Estimated by a model fitted to DFT

crystal, method, remark, work of separation [J/m²]
Co (100) (Fm-3m)/Ni2B (101) (I4/mcm) junction, ML-predicted r²SCAN+rVV10, -, 4.43
Pnma HfSi(001) on I-42d CaGeN2(110), ML-predicted r²SCAN+rVV10, this method failed a lab check: work of separation, 2.23
KLuS2 (10-14) (R-3m)/PbF2 (110) (Fm-3m) junction, ML-predicted r²SCAN+rVV10, -, 0.79
Bi2GeTe4 (0001) (R-3m)/KCuO2 (010) (Cmcm) junction, ML-predicted r²SCAN+rVV10, -, 0.15
P63/mmc Co(0001) on P6/mmm TaB2(10-11), ML-predicted r²SCAN+rVV10, -, 4.25
F-43m BP(111)B on Pnnm RuAs2(001), ML-predicted r²SCAN+rVV10, -, 2.4
In (101) (I4/mmm)/PrN (100) (Fm-3m) junction, ML-predicted r²SCAN+rVV10, this method failed a lab check: work of separation, 0.86
YPt3 (100) (Pm-3m)/Na4OI2 (001) (I4/mmm) junction, ML-predicted r²SCAN+rVV10, this method failed a lab check: work of separation, 0.78
Mo3Ge (100) (Pm-3n)/Ta (100) (Im-3m) junction, ML-predicted r²SCAN+rVV10, -, 4.8
P42/mnm RuO2(100) on P-62m Pd2Ge(10-10), ML-predicted r²SCAN+rVV10, -, 1.73
interface between Os (0001) and ThO2 (110), ML-predicted r²SCAN+rVV10, this method failed a lab check: a work of adhesion's change between two substrates, 1.11
ZnS (111)A (F-43m)/CeO2 (111) (Fm-3m) junction, ML-predicted r²SCAN+rVV10, -, 1.02
YbIn (110) (Pm-3m)/La (0001) (P6_3/mmc) junction, ML-predicted r²SCAN+rVV10, -, 1.78
interface between Pb (111) and Pd-ended PdCoO2 (0001), ML-predicted r²SCAN+rVV10, "this method has passed no lab check, and failed one on pairs that react", 3.32
Pnma HfSi(110) on Fd-3m ZrW2(110), ML-predicted r²SCAN+rVV10, -, 4.78
PtAs2 (100) (Pa-3)/HoN (100) (Fm-3m) junction, ML-predicted r²SCAN+rVV10, -, 1.08